Rh2Si deposited on H-terminated diamond(100) was studied in ML-r²SCAN, where its interface energy equals 1.93 J/m².
amorphous SiO2/HfO2 with an oxide layer of 75% Ac and 25% Sm was studied in ML-r²SCAN (remark: a learned potential made the glass; this method failed a lab check; the HfO2 is largely crystalline), where its threshold shift equals -0.575 V.
Ba7Cu16Sc8TlTe32 (Cm) was studied in ML-HSEsol, where its predicted band gap equals 0.00 eV.
Within ML-r2SCAN+rVV10, the Mg3BeTe4 (110) surface (Pmn21) is found to have an ionization energy of 6.03 eV.
C7H8Cl2O4 (C2) was studied in ML-HSE06, where its electronic permittivity equals 2.56.
Within ML-HSE06+SOC, In0.125Al0.875N/Al0.75Ga0.25N on GaN(10−10) (remark: this method failed a lab check) is found to have an electron barrier from the first layer into the second of 0.26 eV.
Pr4Al42CrFe3P12 (Fm-3m) was studied in ML-r²SCAN, where its bulk modulus equals 95 GPa.
Al replacing Mg in HgMgS2 (P3m1) was studied in ML-HSE06 (remark: further charges may be stable), where its transition level above valence band (0/-1) equals 2.05 eV.
Within ML-r²SCAN, Ti3GePd4 (P4/mmm) is found to have a shear modulus of 47.6 GPa.
Gd2ZnGeO6 (P21/c) was studied in ML-HSE06, where its static dielectric constant equals 20.1.
Within ML-PBEsol+SOC, Y2Ga2Te (P6/mmm) is found to have a phonon-limited resistivity at 300 K of 37.2 μΩ cm.
C16H15BrN2 (P-1) was studied in ML-r2SCAN+rVV10, where its mean electron effective mass equals 6.0 m_e.